- C10H10AgClN4O4S (space group P21212, no. 18): ML-r2SCAN + SOC k-linear spin-splitting coefficient of the valence band 0.0905 eV Å